Pt$_3$Sn (111)/hafnium germanate (001) interface; ML-r²SCAN+rVV10 (remark: this method failed a lab check); work of separation: 0.78 J/m²
nickel (111)/tungsten monoboride (112) interface; ML-r²SCAN+rVV10 (remark: this method failed a lab check); work of separation: 4.52 J/m²
gallium (010)/barium tungstate (001) interface; ML-r²SCAN+rVV10 (remark: this method failed a lab check); work of separation: 0.48 J/m²
rhenium (0001)/Hf-terminated strontium hafnate (010) interface; ML-r²SCAN+rVV10 (remark: this method failed a lab check); work of separation: 1.59 J/m²
tantalum (110)/rhenium diboride (10$\bar{1}$0) interface; ML-r²SCAN+rVV10 (remark: this method failed a lab check); work of separation: 5.76 J/m²
iridium (111)/iridium monosilicide (010) interface; ML-r²SCAN+rVV10 (remark: this method failed a lab check); work of separation: 4.42 J/m²
gold (001)/niobium monoboride (111) interface; ML-r²SCAN+rVV10 (remark: this method failed a lab check); work of separation: 3.09 J/m²
silver (001)/scandium nitride (001) interface; ML-r²SCAN+rVV10 (remark: this method failed a lab check); work of separation: 1.06 J/m²